Values estimated by a neural network (not first-principles results).

With ML-r2SCAN, we obtain for Pd4Ti3P4 (Immm) an ε2^inter(1.25 eV) of 28.0.
With ML-r2SCAN, we obtain for Au4CaSi (Cmcm) an ε2^inter(1.25 eV) of 34.8.
Calculations on Zn2CoNi3GeTe3 (R-3m) with ML-r2SCAN yield an ε2^inter(1.25 eV) of 21.5.
With ML-r2SCAN, we obtain for Co9MnHfY2 (P4/mmm) an ε2^inter(1.25 eV) of 36.1.
With ML-r2SCAN, we obtain for ordered Ti0.5Hf0.5 (Cmcm) an ε2^inter(1.25 eV) of 33.9.
Calculations on AuNiZr2N (P4/mmm) with ML-r2SCAN yield an ε2^inter(1.25 eV) of 20.5.
Calculations on Mn2Cu2Ba3 (C2/m) with ML-r2SCAN yield an ε2^inter(1.25 eV) of 21.9.
Calculations on AuRh4Pd2SnLa2 (R3m) with ML-r2SCAN yield an ε2^inter(1.25 eV) of 35.6.
With ML-r2SCAN, we obtain for GaNi2Si2 (C2/m) an ε2^inter(1.25 eV) of 21.4.
With ML-r2SCAN, we obtain for Sr2Ti3Si2Ag12Pd4 (C2/m) an ε2^inter(1.25 eV) of 29.4.
Calculations on ordered Ca1.5Sr0.5Ir (C2/m) with ML-r2SCAN yield an ε2^inter(1.25 eV) of 15.4.
With ML-r2SCAN, we obtain for CuCrTi2 (Pn-3m) an ε2^inter(1.25 eV) of 25.7.
With ML-r2SCAN, we obtain for VTh8B2 (C2/m) an ε2^inter(1.25 eV) of 50.9.
With ML-r2SCAN, we obtain for Pt2TiCoBa6 (R3) an ε2^inter(1.25 eV) of 18.8.
Calculations on Mo4Y2Si3C3 (C2/c) with ML-r2SCAN yield an ε2^inter(1.25 eV) of 29.2.
Calculations on Sc3Ga5Ir2Pd (P4/mmm) with ML-r2SCAN yield an ε2^inter(1.25 eV) of 24.8.
Calculations on MnRu2Te3 (Cmmm) with ML-r2SCAN yield an ε2^inter(1.25 eV) of 17.6.
Calculations on Nb2Ga4Cu4Ag (P63mc) with ML-r2SCAN yield an ε2^inter(1.25 eV) of 28.4.
With ML-r2SCAN, we obtain for Au3NbZr3Hf2S12 (Imma) an ε2^inter(1.25 eV) of 4.35.
Calculations on Rh3SrB (Pm-3m) with ML-r2SCAN yield an ε2^inter(1.25 eV) of 18.4.
With ML-r2SCAN, we obtain for LaGe3Pd4W9 (Pbam) an ε2^inter(1.25 eV) of 34.3.
Calculations on Fe2Ga3Al5 (Cmcm) with ML-r2SCAN yield an ε2^inter(1.25 eV) of 30.3.
With ML-r2SCAN, we obtain for Al3NiY (P21/m) an ε2^inter(1.25 eV) of 23.5.
Calculations on PdCu2MgSc4 (R-3m) with ML-r2SCAN yield an ε2^inter(1.25 eV) of 14.3.